These calculated values have been blurred a little, so none is exact.

In the case of a pair made of a Sr substitutional on Hf and a La substitutional on Hf (Sr$_{Hf}$–La$_{Hf}$) in HfZrO$_4$ (Pc, ordered mixed crystal), the pair binding energy (neutral pair from neutral constituents, positive means attraction) from approximate HSE06 is 0.33 eV.
Checked the approximate HSE06 pair binding energy (neutral pair from neutral constituents, positive means attraction) for a pair made of a Li substitutional on Zn and a Cl substitutional on O (Li$_{Zn}$–Cl$_{O}$) in B4 ZnO (remark: a level of Li_Zn(0) may be missing; Li_Zn probably holds its hole too weakly here) and got about 2.7 eV.
For the pair binding energy (neutral pair from neutral constituents, positive means attraction) for La on Al's site next to Zn on Al's site in α-Al2O3 (R-3c), the approximate HSE06 value is about 0.66 eV.
With the approximate HSE06 functional, the pair binding energy (neutral pair from neutral constituents, positive means attraction) for a pair made of a Sc substitutional on Hf and a F substitutional on O (Sc$_{Hf}$–F$_{O}$) in ferroelectric orthorhombic HfO$_2$ works out to 5.28 eV.
Question: For a pair made of an Y substitutional on Hf and a F substitutional on O (Y$_{Hf}$–F$_{O}$) in ferroelectric orthorhombic HfO$_2$, what is the pair binding energy (neutral pair from neutral constituents, positive means attraction) in approximate HSE06? Answer: about 4.75 eV.
Within the approximate HSE06 approximation, the pair binding energy (neutral pair from neutral constituents, positive means attraction) for a pair made of a Zr substitutional on Al and a Ge substitutional on Al (Zr$_{Al}$–Ge$_{Al}$) in α-Al$_2$O$_3$ takes the value 2.40 eV.
The short answer is that the approximate HSE06 pair binding energy (neutral pair from neutral constituents, positive means attraction) for interstitial F next to interstitial F in diamond cubic Si (Fd-3m) is 2.51 eV.
Our approximate HSE06 estimate of the pair binding energy (neutral pair from neutral constituents, positive means attraction) for a pair made of a Ga substitutional on Zr and a C substitutional on O (Ga$_{Zr}$–C$_{O}$) in baddeleyite (ZrO$_2$) is about 3.96 eV.
Q: What is the approximate HSE06 pair binding energy (neutral pair from neutral constituents, positive means attraction) for a pair made of a N substitutional on O and a La substitutional on Hf (N$_{O}$–La$_{Hf}$) in zircon-type HfSiO$_4$? A: about 1.3 eV.
Note on a pair made of the O interstitial and a Ti substitutional on Si (O$_{i}$–Ti$_{Si}$) in 4H-SiC: pair binding energy (neutral pair from neutral constituents, positive means attraction) with approximate HSE06 is 1.74 eV.
For reference, the approximate HSE06 pair binding energy (neutral pair from neutral constituents, positive means attraction) for F on O's site next to interstitial O in beta-Ga2O3 (C2/m) (remark: F_O–O_i(0) has rearranged away from the named sites) is about 2.3 eV.
Evaluating the pair binding energy (neutral pair from neutral constituents, positive means attraction) for a pair made of a Zr vacancy and an O vacancy (V$_{Zr}$–V$_{O}$) in ZrSiO$_4$ (I4$_1$/amd) (remark: the host may rearrange around v_Zr(0)) with approximate HSE06 gives about 5.92 eV.
The approximate HSE06 value of the pair binding energy (neutral pair from neutral constituents, positive means attraction) for a pair made of a Ga vacancy and a Te substitutional on As (V$_{Ga}$–Te$_{As}$) in CuAu-I ordered InGaAs$_2$ (ordered mixed crystal) (remark: v_Ga can rearrange into a lower defect) is about 1.21 eV.
The table lists the approximate HSE06 pair binding energy (neutral pair from neutral constituents, positive means attraction) for Cl on O's site next to Fe on Ga's site in beta-Ga2O3 (C2/m) as about 0.3 eV.
For reference, the approximate HSE06 pair binding energy (neutral pair from neutral constituents, positive means attraction) for Ga on Si's site next to interstitial C in 4H-SiC (P63mc) is about 2.69 eV.
The approximate HSE06 value of the pair binding energy (neutral pair from neutral constituents, positive means attraction) for Ge on Zr's site next to Ti on Zr's site in monoclinic ZrO2 (P21/c) is 0.68 eV.
Approximate HSE06 puts the pair binding energy (neutral pair from neutral constituents, positive means attraction) for a pair made of a Ti substitutional on Si and a P substitutional on Si (Ti$_{Si}$–P$_{Si}$) in beta-Si$_3$N$_4$ at about 2.0 eV.
In approximate HSE06, the pair binding energy (neutral pair from neutral constituents, positive means attraction) associated with a vacancy of O next to a vacancy of Sr in tetragonal SrTiO3 (I4/mcm) (remark: sensitive to the host's soft mode; the perfect host can distort, which the reference lacks; the host may rearrange around v_Sr(0)) is 5.4 eV.
